Machine-learning estimates, not calculations

Compound, Space group, System, Theory, Remark, Result
AlAs, F-43m, "-2 state of the interstitial O atom, zinc-blende", estimated r2SCAN, -, hopping barrier for long-range diffusion 2.09 eV
diamond cubic Si, Fd-3m, B at a site normally held by Si and the K interstitial side by side, ML-predicted HSE06, -, binding energy of the complex formed via B_Si(-1) + K_i(+1) → B_Si–K_i(0) 0.35 eV
wurtzite GaN, P63mc, C on Ga's site next to interstitial Ga, ML-predicted HSE06, -, binding energy with pair and constituents neutral 4.29 eV
zinc-blende ZnTe, -, La_Zn-V_Te complex, ML-predicted HSE06, shallow levels aren't counted, thermodynamic charge transition level (+1/0) from the valence band 2.17 eV
quartz-type GeO2, -, Ag on Ge's site next to Se on O's site, estimated HSE06, -, binding energy (positive if they attract) (Ag_Ge(-3) + Se_O(0) → Ag_Ge–Se_O(-3)) 0.9 eV
β-Ga2O3, -, interstitial nitrogen beside beryllium at a gallium site, estimated HSE06, shallow levels aren't counted, thermodynamic -1/-2 level above the valence band 3.53 eV
HfO2, Pca21, "W on Hf's site next to interstitial vanadium (V, which isn't a vacancy)", ML-predicted hybrid DFT (HSE06), shallow levels aren't counted, (+/0) thermodynamic transition level below the conduction band edge 1.94 eV
zinc-blende SiGe, F-43m, "B on the Si sublattice in the first coordination shell of Zn substituting for Si, an ordered alloy", surrogate HSE06, shallow levels aren't counted, ε(-1/-2) measured down from the conduction band edge 0.76 eV